amorphous ZrNbO$_x$ (Zr:Nb = 52:48) was studied in ML-r2SCAN with HSE06's shift (remark: a learned potential made the glass; this method failed a lab check), where its refractive index n at λ = 633 nm equals 2.206.

amorphous Al87Si13 oxynitride with 26% N was studied in ML-r2SCAN with HSE06's shift (remark: a learned potential made the glass; this method failed a lab check), where its refractive index n at λ = 633 nm equals 1.773.

Within ML-r2SCAN with HSE06's shift, Mg23.9Hf19.6O43.5N13 glass (remark: a learned potential made the glass; this method failed a lab check) is found to have a refractive index n at λ = 633 nm of 2.049.

Within ML-r2SCAN with HSE06's shift, iron-nitrogen-tellurium glass (27 at.% Fe, 7 at.% N and 66 at.% Te, density 2.227 g/cm³) (remark: a learned potential made the glass; this method failed a lab check) is found to have a refractive index n at λ = 633 nm of 2.638.

Within ML-r2SCAN with HSE06's shift, Si16.6Ba13.8Al9.1O60.6 glass (remark: a learned potential made the glass; this method failed a lab check) is found to have a refractive index n at λ = 633 nm of 1.641.

amorphous N61Al21Y18 oxide was studied in ML-r2SCAN with HSE06's shift (remark: a learned potential made the glass; this method failed a lab check), where its refractive index n at λ = 633 nm equals 1.755.

Within ML-r2SCAN with HSE06's shift, B23.9Al7.7Si6.9O61.4 glass (remark: a learned potential made the glass; this method failed a lab check) is found to have a refractive index n at λ = 633 nm of 1.485.

aluminum-tantalum-hydrogen glass (67 at.% Al, 20 at.% Ta and 13 at.% H, density 2.344 g/cm³) was studied in ML-r2SCAN with HSE06's shift (remark: a learned potential made the glass; this method failed a lab check), where its refractive index n at λ = 633 nm equals 3.11.

Within ML-r2SCAN with HSE06's shift, Ti14La8.5Ta7.2W2.9O67.4 glass (remark: a learned potential made the glass; this method failed a lab check) is found to have a refractive index n at λ = 633 nm of 2.177.

amorphous Si85Cu15 oxynitride with 30% N was studied in ML-r2SCAN with HSE06's shift (remark: a learned potential made the glass; this method failed a lab check), where its refractive index n at λ = 633 nm equals 1.699.

Within ML-r2SCAN with HSE06's shift, Si21.7Al11.7Sr10O28.3N28.3 glass (remark: a learned potential made the glass; this method failed a lab check) is found to have a refractive index n at λ = 633 nm of 1.826.

Within ML-r2SCAN with HSE06's shift, Zr32.1Lu5.9Al1.6O30.2N30.2 glass (remark: a learned potential made the glass; this method failed a lab check) is found to have a refractive index n at λ = 633 nm of 2.552.

Within ML-r2SCAN with HSE06's shift, SiN:H glass (70 at.% Si, 13 at.% N and 17 at.% H, density 2.154 g/cm³) (remark: a learned potential made the glass; this method failed a lab check) is found to have a refractive index n at λ = 633 nm of 3.58.

La17W10.5Ti5.2O67.3 glass was studied in ML-r2SCAN with HSE06's shift (remark: a learned potential made the glass; this method failed a lab check), where its refractive index n at λ = 633 nm equals 2.041.

Within ML-r2SCAN with HSE06's shift, Sc21La17.8Hf6.8O19.6N34.8 glass (remark: a learned potential made the glass; this method failed a lab check) is found to have a refractive index n at λ = 633 nm of 2.534.

amorphous Ta44Hf41Zr8Al7 oxide was studied in ML-r2SCAN with HSE06's shift (remark: a learned potential made the glass; this method failed a lab check), where its refractive index n at λ = 633 nm equals 2.084.

amorphous Hf oxynitride with 93% N was studied in ML-r2SCAN with HSE06's shift (remark: a learned potential made the glass; this method failed a lab check), where its refractive index n at λ = 633 nm equals 2.69.

Na34.4Ga15.1In4.3O46.2 glass was studied in ML-r2SCAN with HSE06's shift (remark: a learned potential made the glass; this method failed a lab check), where its refractive index n at λ = 633 nm equals 1.766.

amorphous Ta74Al22Pt4 oxide was studied in ML-r2SCAN with HSE06's shift (remark: a learned potential made the glass; this method failed a lab check), where its refractive index n at λ = 633 nm equals 2.011.

Al27.3Si10.2Ca5.1O39N18.4 glass was studied in ML-r2SCAN with HSE06's shift (remark: a learned potential made the glass; this method failed a lab check), where its refractive index n at λ = 633 nm equals 1.787.

Al19.2W7Zr4.9Sc3.8O65.2 glass was studied in ML-r2SCAN with HSE06's shift (remark: a learned potential made the glass; this method failed a lab check), where its refractive index n at λ = 633 nm equals 1.893.

amorphous Hf50Ta38Si12 oxynitride with 50% N was studied in ML-r2SCAN with HSE06's shift (remark: a learned potential made the glass; this method failed a lab check), where its refractive index n at λ = 633 nm equals 2.433.

Within ML-r2SCAN with HSE06's shift, Ba45P2.9O52.2 glass (remark: a learned potential made the glass; this method failed a lab check) is found to have a refractive index n at λ = 633 nm of 1.982.

Within ML-r2SCAN with HSE06's shift, Zn23.7In8.8W7.6O59.8 glass (remark: a learned potential made the glass; this method failed a lab check) is found to have a refractive index n at λ = 633 nm of 2.055.

Within ML-r2SCAN with HSE06's shift, amorphous Hf76Co19Nb5 oxide (remark: a learned potential made the glass; this method failed a lab check) is found to have a refractive index n at λ = 633 nm of 2.102.

amorphous Hf63Ta18Sb10Ti9 oxide was studied in ML-r2SCAN with HSE06's shift (remark: a learned potential made the glass; this method failed a lab check), where its refractive index n at λ = 633 nm equals 2.114.

Within ML-r2SCAN with HSE06's shift, amorphous Ta61Ga39 oxide (remark: a learned potential made the glass; this method failed a lab check) is found to have a refractive index n at λ = 633 nm of 1.985.

amorphous In67W17Sb16 oxide was studied in ML-r2SCAN with HSE06's shift (remark: a learned potential made the glass; this method failed a lab check), where its refractive index n at λ = 633 nm equals 2.074.

Within ML-r2SCAN with HSE06's shift, Ti15.1Nb11Ge5.4O68.5 glass (remark: a learned potential made the glass; this method failed a lab check) is found to have a refractive index n at λ = 633 nm of 2.200.

Within ML-r2SCAN with HSE06's shift, amorphous Hf73Lu23Al4 oxide (remark: a learned potential made the glass; this method failed a lab check) is found to have a refractive index n at λ = 633 nm of 2.047.

Si20.5B11.1P3.1O65.3 glass was studied in ML-r2SCAN with HSE06's shift (remark: a learned potential made the glass; this method failed a lab check), where its refractive index n at λ = 633 nm equals 1.464.

Ta20.4Si9.6O70.1 glass was studied in ML-r2SCAN with HSE06's shift (remark: a learned potential made the glass; this method failed a lab check), where its refractive index n at λ = 633 nm equals 1.893.